Estimated by a model fitted to DFT

Within ML-predicted HSE06, As substituting for O in the first coordination shell of N at a site normally held by O in monoclinic HfO2 is found to have a binding energy at E_F = the host's own trapped hole's level of -3.32 eV. Gold in place of one silicon atom paired with a Cl_C substitution in 4H-SiC (P63mc) was studied in surrogate HSE06 (remark: shallow levels aren't counted), where its location of ε(-1/-2) above the valence band edge equals 3.01 eV. Within ML-predicted HSE06, Fe on the Al sublattice in the first coordination shell of Si substituting for Al in sapphire (Al2O3) is found to have a binding energy associated with Fe_Al(-2) + Si_Al(-1) → Fe_Al–Si_Al(-3) of 0.35 eV.